Surrogate-model predictions for known or invented materials (not calculations).

a-Zn21.7In16.4Al6.2O55.7 | ML-r²SCAN+rVV10 (remark: a learned potential made the glass) | modulus of elasticity 102 GPa
YZn3 on AlSb(110) | ML-r2SCAN | interfacial energy 0.35 J/m²
Y2Sc3Ga5Ni6Ag4 [#11] | ML-r2SCAN (remark: without LO-TO splitting) | highest optical phonon frequency at Γ 275 cm^-1
CuPd(110) on yttrium orthoaluminate (100) | ML-r²SCAN+rVV10 (remark: this method failed a lab check) | work of separation 1.39 J/m²